{"compound": "BaTb5Al2In3", "space_group": "C2/c", "method": "ML-PBEsol", "formation energy [eV/atom]": -0.44}
{"compound": "hexagonal CrSb(10-11) contact on α-SrBr2(001)", "method": "ML-r²SCAN+rVV10 with HSE06 band edges", "remark": "this method failed a lab check", "electron barrier [eV]": 1.72}
{"compound": "amorphous Si59Ag41 oxynitride with 11% N", "method": "an ML model of a learned potential", "density [g/cm³]": 3.37}
{"compound": "ZrNiAgGa2", "space_group": "P4/nmm", "method": "ML-r2SCAN", "shear modulus [GPa]": 47.3}
{"compound": "ScSiTe3", "space_group": "P-31m", "system": "Ta-on-Te substitution, in the growth that favours it most", "method": "ML-r²SCAN+rVV10 with HSE06 band edges", "remark": "further charges may be stable", "formation energy with Fermi level in mid gap [eV]": 4.26}
{"compound": "bcc Cs(100) contact on orthorhombic Sb2S3(100)", "method": "ML-r²SCAN+rVV10 with HSE06 band edges", "remark": "this method failed a lab check", "electron barrier [eV]": 0.14}
{"compound": "amorphous Mo75Mg15Ge10 oxide", "method": "ML-r²SCAN+rVV10", "remark": "a learned potential made the glass", "Young's modulus [GPa]": 45.1}
{"compound": "Ta6Ru5Pd", "space_group": "Immm", "system": "(103) face", "method": "ML-r2SCAN", "surface energy [J/m2]": 2.47}
{"compound": "F-43m GaP(110) on F-43m InAs(111)A", "method": "ML-r²SCAN+rVV10 with HSE06 band edges", "valence offset (film less substrate) [eV]": -0.51}
{"compound": "amorphous InTaO4/4H-SiC", "method": "ML-r²SCAN with hybrid band edges", "remark": "a learned potential made the glass; this method failed a lab check", "electron barrier [eV]": -0.61}
{"compound": "Ra2LaSbO6", "space_group": "Fm-3m", "method": "ML-HSE06", "electronic permittivity": 3.92}
{"compound": "MgCu4In", "space_group": "F-43m", "method": "ML-r2SCAN", "plasma frequency [eV]": 6.98}
{"compound": "orthorhombic Rb2S5(001)/orthorhombic Gd3NbO7(010) heterojunction", "method": "ML-r²SCAN+rVV10 with HSE06 band edges", "remark": "4f levels left out", "valence offset (film less substrate) [eV]": 1.00}
{"compound": "Nb2N3F", "space_group": "P2_1", "method": "ML-r2SCAN", "bulk modulus [GPa]": 219}
{"compound": "graphite/ML PtTe2 junction", "method": "ML-r²SCAN+rVV10", "unrelaxed work of separation [J/m²]": 0.28}
{"compound": "TcI2", "space_group": "P2_1/m", "system": "H at an interstitial site", "method": "ML-HSE06", "remark": "further charges may be stable", "transition level above valence band (+1/0) [eV]": 0.52}